Within ML-r2SCAN meta-GGA, tetragonal Ca<sub>5</sub>YSc<sub>4</sub>P<sub>2</sub>W<sub>4</sub> in #123 is found to have a Young's modulus of 77 GPa.